Surrogate-model predictions

formula; case; theory; remark; (0/−1) level relative to the valence band maximum [eV]
monoclinic HfO₂; lithium–oxygen complex (Li_Hf–Oᵢ); ML-HSE06; shallow levels aren't counted; 1.32